Surrogate-model predictions

zinc-blende ZnS in F-43m, Al on Zn's site next to interstitial Na / ML-predicted HSE / E_bind ((Al(Zn)-Na(i))[0] from Al(Zn)[+1] + Na(i)[+1] + 2 e⁻, > 0 is attractive): -0.3 eV
m-hafnium oxide, bromine substituting for oxygen adjacent to carbon substituting for oxygen / surrogate HSE (remark: shallow levels aren't counted) / transition level ε(+1/−1) measured from the VBM: 3.02 eV
α-quartz SiO2 in P3221, Hf on Si's site next to Si on O's site / ML-predicted HSE (remark: shallow levels aren't counted) / transition level ε(+2/+1) measured from the VBM: 2.9 eV
wurtzite AlN in P63mc, Fe on Al's site next to Sc on Al's site / ML-estimated HSE (remark: shallow levels aren't counted) / transition level ε(0/−1) measured down from the CBM: 2.31 eV
zinc-blende aluminum arsenide, lithium in an interstitial position adjacent to sodium in an interstitial position / ML-HSE / E_bind (neutral defects, > 0 is attractive): 0.02 eV
monoclinic zirconia, nickel interstitial migration, q = +3 / ML-HSE / migration barrier: 3.08 eV
sapphire (alumina), zirconium substituting for aluminum adjacent to potassium in an interstitial position / estimated HSE / E_bind (neutral defects, > 0 is attractive): 1.88 eV
ordered Hf0.5Zr0.5O2 in Pc, barium substituting for zirconium adjacent to lutetium substituting for hafnium, alloy with ordered site occupancy / estimated HSE (remark: shallow levels aren't counted) / transition level ε(0/−1) measured from the VBM: 0.89 eV
4H-silicon carbide in P63mc, arsenic substituting for silicon adjacent to iron substituting for silicon / ML-HSE / E_bind (neutral defects, > 0 is attractive): 2.43 eV
zinc-blende InP in F-43m, Ga on In's site next to S on P's site / surrogate HSE / E_bind (Fermi energy at mid-gap, > 0 is attractive): -0.03 eV
wurtzite zinc oxide in P63mc, aluminum substituting for zinc adjacent to antimony substituting for zinc / ML-HSE (remark: shallow levels aren't counted) / transition level ε(+4/+3) measured from the VBM: 1.13 eV
zircon-type ZrSiO4, bromine interstitial migration, q = -1 / estimated HSE / migration barrier: 0.14 eV
C in Fd-3m, Sn on C's site next to interstitial O / estimated HSE (remark: shallow levels aren't counted) / transition level ε(+1/0) measured from the VBM: 0.49 eV
h-BN in P63/mmc, N on B's site next to interstitial Fe / ML-estimated HSE / E_bind (neutral defects, > 0 is attractive): 2.86 eV
hexagonal gallium nitride, magnesium substituting for gallium adjacent to manganese in an interstitial position / ML-HSE (remark: shallow levels aren't counted) / transition level ε(+1/0) measured from the VBM: 2.21 eV
zinc-blende gallium arsenide in F-43m, phosphorus substituting for gallium adjacent to yttrium substituting for gallium / surrogate HSE / E_bind (Fermi energy at the valence band edge, > 0 is attractive): 0.19 eV
rhombohedral lithium tantalate, nitrogen interstitial migration, q = +1 / ML-r²SCAN / migration barrier: 1.17 eV
IGZO in P2/m, lithium substituting for gallium adjacent to strontium substituting for zinc, alloy with ordered site occupancy / ML-HSE (remark: shallow levels aren't counted) / transition level ε(0/−1) measured from the VBM: 0.99 eV